| Formula | Space group | System | Functional | Remark | Result |
|---|---|---|---|---|---|
| TaB$_{2}$(10$\bar{1}$1) [P6/mmm]/MgSiAs$_{2}$(101) [I$\bar{4}$2d] | - | - | ML-r²SCAN+rVV10 | this method failed a lab check | work per unit area to separate the interface into two free surfaces 1.4 J/m² |
| FeGa$_{3}$(101) [P4$_{2}$/mnm] contacted by Al(111) [Fm$\bar{3}$m] | - | - | ML-r²SCAN+rVV10 with HSE06 band edges | this method failed a lab check | n-type Schottky barrier height 0.3 eV |
| iron monocarbide | Pnma | vacancy-mediated C self-diffusion, path: the easiest | ML-r²SCAN on a learned potential's paths | - | migration barrier 1.4 eV |
| Y$_{5}$AlGe$_{2}$ | I4/mcm | (101) facet | an ML model of the study of adsorption in HSE06 (starting from r²SCAN+rVV10's structures) | - | DFT-HSE06 adsorption energy of atomic sulfur -3.9 eV |
| LaPt$_{3}$Si | Pm$\bar{3}$n | (310) facet | ML-r²SCAN | - | surface energy per unit area 1.1 J/m² |
| V$_{4}$CrIr$_{5}$ | P4/mmm | point defect $\mathrm{Vac_{Cr}}^{0}$, Cr-rich chemical potentials | ML-r²SCAN | - | E$_{f}$ 2.4 eV |
| AlSi | P2/c | (011) facet | ML-RPBE | - | adsorption energy of atomic hydrogen at the GGA-RPBE level -0.3 eV |
| Cu(111)/C-terminated MoC(0001) interface | - | - | ML-r²SCAN+rVV10 | this method failed a lab check | reversible work per unit area to separate the interface into two free surfaces 4.6 J/m² |
| BiAuTe | P3m1 | (10$\bar{1}$0) facet | ML-r²SCAN | - | work function φ 4.4 eV |
| 1L-MoSi$_{2}$N$_{4}$/TiN(100) | - | - | ML-r²SCAN+rVV10 | - | rigid work of separation 0.5 J/m² |
| VCo3Be2 | Cmcm | (041) surface | ML-r²SCAN | - | work function φ 4.5 eV |
| Ba$_{3}$Co$_{11}$Te$_{3}$O$_{30}$ | P2$_{1}$/m | - | ML-r²SCAN+U | - | estimated bandgap energy 0.4 eV |
| Fe(110)/RuO$_{2}$(100) interface | - | - | ML-r²SCAN+rVV10 | this method failed a lab check | reversible work per unit area to separate the interface into two free surfaces 3.7 J/m² |
| Co$_{3}$Ge$_{2}$Os$_{15}$ | I4/mmm | (100) facet | ML-r²SCAN | - | work function φ 4.8 eV |
| SrGe2O5 | C2/c | As on Ge's site | ML-r²SCAN with HSE06 band edges | further charges may be stable | ε(+/0) − E$_{v}$ 3.6 eV |
| ScSb3O9 | Cc | - | ML-HSE06 | - | ion-clamped dielectric constant 3.8 |
| GaP/AlSb$_{0.25}$As$_{0.75}$ on a (001) InP substrate | - | - | ML-HSE06 + SOC | this method failed a lab check | conduction band lineup (second layer measured from the first layer) 0.4 eV |
| InP/GaP on a (110) GaAs substrate | - | - | ML-HSE06 + SOC | this method failed a lab check | conduction band lineup (second layer measured from the first layer) 0.3 eV |
| Li7Cd14Ga7Pb2O31 | I-4 | - | ML-r²SCAN | - | ion-clamped dielectric constant 4.9 |
| film of MgGa$_{2}$ on α-Ga$_{2}$O$_{3}$(0001) | - | - | ML-r²SCAN | - | areal energy density of the interface -1.3 J/m² |
| Hf$_{4}$Zr$_{3}$N | R$\bar{3}$m | (0001) facet | an ML model of the study of adsorption in HSE06 (starting from r²SCAN's structures) | - | DFT-HSE06 adsorption energy of atomic hydrogen -1.3 eV |
| SrCr2O4 | Pmna | - | ML-r²SCAN | - | ion-clamped dielectric constant 4.5 |
| Cs$_{4}$B$_{9}$Se$_{9}$ | P$\bar{1}$ | - | ML-r²SCAN+rVV10, averaged at 300 K | - | average hole effective mass 4 m0 |
| amorphous SiO2/HfO2 with an oxide layer of 75% Lu and 25% Y | - | - | ML-r²SCAN | a learned potential made the glass; this method failed a lab check; the HfO2 is largely crystalline | gate threshold voltage shift -0.27 V |
| YScIn2Pd4Pt4 | P2 | - | ML-r²SCAN | - | shear modulus 55 GPa |
| nickel antimonate | P4$_{2}$/mnm | point defect $\mathrm{Pt_{Sb}}$ | ML-r²SCAN with HSE06 band edges | further charges may be stable | ε(+/0) − E$_{v}$ 0.6 eV |
| glassy Sb$_{23}$Te$_{12}$Se$_{65}$ | - | - | ML-r²SCAN with HSE06's shift | a learned potential made the glass; this method failed a lab check | estimated Tauc gap 1.0 eV |
| CoSrCa$_{2}$ | Pnnm | - | ML-r²SCAN | - | plasma frequency ω$_{p}$ 2.0 eV |
| TiO$_{5}$ | Cmcm | paired O-on-Ti and Ti-on-O antisites, charge: 0 | ML-r²SCAN+rVV10 | - | defect formation energy E$_{form}$ of a closely spaced antisite pair 4.5 eV |
| CrCoRh | Cmcm | (201) facet | ML-r²SCAN | - | work function φ 4.6 eV |
| Ce$_{2}$SbO$_{2}$ | P$\bar{4}$m2 | - | ML-GW (G0W0 from HSE06) | - | estimated bandgap energy 0.3 eV |
| Li$_{3}$LaN$_{2}$ | I$\bar{4}$2d | - | ML-r²SCAN | - | hole effective mass m$_{h}$* 1.6 m0 |